# Surrogate-model predictions (not calculations)

magnesium manganese cobalt fluoride (MgMn₈Co₃F₂₄) (Pbcn), for T = 300 K
functional: ML-r2SCAN+U
lattice thermal conductivity (c): 3.1 W/(m K)

francium lithium oxide (FrLiO) (Cmce)
functional: ML-r2SCAN+rVV10
distance to the next valence band: 0.00 eV

calcium magnesium iron oxide (CaMgFe₂O₅) (Cmcm), for T = 300 K
functional: ML-r2SCAN+rVV10
frequency below which heat is carried (90%): 286 cm-1

C32H16I2N8Sn (P-1)
functional: ML-r2SCAN+rVV10 shifted to the HSE06 gap
estimated onset above band gap: 0.03 eV

intermetallic HfZr₃Fe₆Co₂ (P3m1)
functional: ML-r2SCAN meta-GGA
size of the spin polarisation at Fermi level: 14 %

intermetallic TaPt₆Ga (P4/mmm)
functional: ML-r2SCAN meta-GGA
unscreened plasma energy of free electrons: 2.1 eV

cesium copper bromide (Cs₃Cu₂Br₅) (Pnma)
functional: ML-r2SCAN+SOC
valence spin splitting: 0.0 meV

TePdO₄ (Cc)
functional: ML-r2SCAN meta-GGA
elastic constant (C66): 62 GPa

strontium molybdenum lead oxide (Sr₉MoPb₄O₆) (Pm)
functional: ML-r2SCAN+U
mean field temperature: 46 K

cadmium vanadium selenide (Cd₃V₂Se₈) (R3̄m)
functional: ML-r2SCAN+rVV10 shifted to the HSE06 gap
onset of direct absorption at 1 per μm: 1.6 eV

Zr2GaAl5 (Pbam)
functional: ML-r2SCAN meta-GGA
reflectance (dip in reflectance): 42 %

lanthanum gold germanide (La₂AuGe) (P2₁/m)
functional: ML-r2SCAN meta-GGA
mean interband ε2 from 800 to 2500 nm: 25

LaScAs (P312)
functional: ML-r2SCAN+rVV10
resistivity times mean free path along worst axis: 58 ×10⁻¹⁶ Ω m²

Hf4SnAu (P4/mmm)
functional: ML-r2SCAN meta-GGA
colour CIELAB (L*): 77

C17H9Cl2NO3Zn (P-1)
functional: ML-r2SCAN+rVV10
formation energy with spin-orbit coupling: -0.2 eV/atom

(011)-oriented VTiGe₃Sb₂O₁₄ surface (Amm2)
functional: ML-r2SCAN+U
tensile surface stress averaged over directions: 0.5 N/m